A fitted model's guesses for real and hypothetical materials (not first-principles results)

Q: What does ML-r2SCAN+rVV10 give for Na(110) (Im-3m)/CoGe(100) (C2/m), lattice match 4 (remark: this method failed a lab check)?
A: The ideal work of separation (W_sep) is 1.37 J/m^2.

Task: estimate the ML-r2SCAN result for La2IrTe (R-3m, no. 166).
Answer: K0 67 GPa

Task: estimate the ML-r2SCAN result for a dilute B solute in Ir (Fm-3m).
Answer: solution energy relative to the elemental solute 0.65 eV

Q: What does ML-r2SCAN give for a dilute Ca solute in Zr (P63/mmc)?
A: The solution energy relative to the elemental solute is 1.10 eV.

Task: estimate the ML-r2SCAN with HSE06 band edges result for interstitial O in Y3Zr4GaO14 (P63mc) (in the growth that favours it most) (remark: further charges may be stable).
Answer: defect formation enthalpy with the Fermi energy at midgap 0.98 eV

Task: estimate the ML-r2SCAN+rVV10 result for a neutral missing Zr atom in ZrAsSe (Immm, no. 71) (Zr-rich).
Answer: defect formation enthalpy ΔHf 6.38 eV

Task: estimate the ML-r2SCAN result for a NiSb contact on Si(001).
Answer: interfacial energy per unit area (γ_int) 0.69 J/m^2

Q: What does ML-RPBE give for TiCoSe(210) surface (Pnma, no. 62)?
A: The RPBE ΔE_ads(*C) is 2.29 eV.

Task: estimate the ML-r2SCAN result for Dy2CoCu6 (Cmce, no. 64).
Answer: shear modulus of elasticity 43.6 GPa

Q: What does ML-HSE06 give for melt-quenched amorphous silicon magnesium oxide (Si0.52Mg0.48O1.52) (remark: a learned potential made the glass)?
A: The estimated band gap including tail states is 5.39 eV.

Q: What does ML-r2SCAN give for Cu7O3 (P4/mmm, no. 123)?
A: The shear modulus of elasticity is 9.0 GPa.

Task: estimate the ML-HSE06 + spin-orbit coupling result for In0.5625Al0.4375As0.9375P0.0625/In0.375Al0.25Ga0.375P on InP(110) (remark: this method failed a lab check).
Answer: conduction-band offset (second layer minus the first layer) 0.03 eV

Q: What does ML-r2SCAN+rVV10 give for arsenene monolayer/Zn(10-10)?
A: The unrelaxed separation energy per unit area is 0.41 J/m^2.

Task: estimate the ML-r2SCAN result for LaSi (Pnma).
Answer: shear modulus of elasticity 43.1 GPa

Task: estimate the ML-HSE06 result for BaZn(SO3)2 (Pmn21, no. 31).
Answer: clamped-ion dielectric permittivity ε(∞) 2.80

Task: estimate the ML-r2SCAN result for ZnBe7O8 (P-42m, no. 111).
Answer: enthalpy of formation -2.75 eV per atom

Q: What does an ML model of a dielectric-dependent hybrid + spin-orbit coupling give for the Ba0.5Sr0.5Hf0.5Ti0.5O3/NaTaO3 heterojunction (substrate: PrScO3(001)) (remark: this method failed a lab check)?
A: The valence-band offset (first layer minus the second layer) is -0.05 eV.

Q: What does ML-r2SCAN+rVV10 give for bilayer HfBr (remark: this method failed a lab check)?
A: The work of adhesion (Wad) is 0.288 J/m^2.

Q: What does ML-r2SCAN with HSE06 band edges give for a missing Ge atom in Sr2GeH18C12 (Pnma, no. 62) (growth conditions giving the lowest defect formation energy) (remark: further charges may be stable)?
A: The defect formation enthalpy with the Fermi energy at midgap is 2.82 eV.

Task: estimate the ML model of a dielectric-dependent hybrid + spin-orbit coupling result for the β-Al1.25In0.25Ga0.5O3/β-In0.5Al1.5O3 heterojunction (substrate: β-AlGaO3(010)) (remark: this method failed a lab check).
Answer: conduction-band offset (second layer minus the first layer) 0.02 eV

Q: What does ML-r2SCAN give for a dilute F solute in Ta (Im-3m)?
A: The solution energy relative to the elemental solute is -1.29 eV.

Q: What does ML-r2SCAN give for SrSc2SiO6 (C2/c, no. 15)?
A: The estimated band gap Eg is 4.62 eV.

Q: What does ML-vdW-DF-cx give for SrCa3Pt (Cmmm)?
A: The enthalpy of formation is -0.43 eV per atom.

Q: What does ML-r2SCAN+U give for Rb2LiTiF6 (Immm) (remark: without LO-TO splitting)?
A: The highest Γ-point phonon frequency is 538 cm-1.